CaY₂BaO₅ in I4/mcm, #140
functional: ML-DFT (r2SCAN)
elastic modulus c33: 220 GPa

BiCaF₃ in C2/c, #15
functional: ML-DFT (r2SCAN)
elastic modulus c33: 75 GPa